The numbers that follow are not calculations or measurements: all are machine-learned estimates of what the specified method would give. Some random noise has been added.

System: a vacant site bordered by two In in substitutional positions in Ge (Fd-3m) with an interstitial Ag atom attached; functional: surrogate HSE06; trapping energy (energy released when the neutral cluster binds one more neutral interstitial): about 2.2 eV.
Evaluating the pairwise binding energy for the 1NN complex of Ru on a host lattice site with substitutional Mn on the Si site in silicon (remark: all defects neutral) with surrogate HSE06 gives 1.1 eV.
The value we adopt for the surrogate HSE06 binding energy (drop in energy from two distant neutral defects to one neutral pair) of SiGe, ordered as zinc blende (the real alloy is random) containing the Na-on-Ge substitution and Br on the Si sublattice as nearest neighbours is about 3.23 eV.
For the binding energy of Si (Fd-3m) containing the La-on-Si substitution and a substitutional Be atom as nearest neighbours (remark: all defects neutral), surrogate HSE06 yields 2.3 eV.
Modelling the first-neighbour pair formed by the F_Ge substitutional defect and a vacancy on the Si sublattice in SiGe (F-43m) with surrogate HSE06, one finds that the pairing energy (isolated neutral defects minus neutral pair, positive if bound) is 2.0 eV.
Surrogate HSE06 neutral-state binding energy for the nearest-neighbour pair of a substitutional Sr atom and an extra Ta atom between lattice sites in germanium: 2.5 eV.
Our surrogate HSE06 estimate of the trapping energy (energy released when the neutral cluster binds one more neutral interstitial) for one S atom in an interstitial position added to a vacant site bordered by one C in substitutional positions in Si is 5.32 eV.
The incremental binding energy (separate cluster and interstitial minus the combined complex, all neutral) obtained with surrogate HSE06 for a vacancy whose nearest neighbours include two Sb in Si with the Mo_i defect attached is 2.7 eV.
For an interstitial S atom added to a dopant-vacancy complex of composition Sn4V in Si (Fd-3m), the surrogate HSE06 neutral-interstitial binding energy is 3.4 eV.
Turning to the defect formed when an empty Si lattice site captures the Co interstitial in SiGe, ordered as zinc blende (the real alloy is random), the surrogate HSE06 neutral complex binding energy amounts to 2.89 eV.
Next is the 1NN complex of Mg occupying one Ge site with the Mo-on-Ge substitution in germanium, where surrogate HSE06 puts the binding energy (separated minus paired, all defects neutral) at 0.8 eV.
Here the binding energy (separated minus paired, all defects neutral) for a defect pair in Si with substitutional Na next to the Ag interstitial is given by surrogate HSE06 as about 3.1 eV.
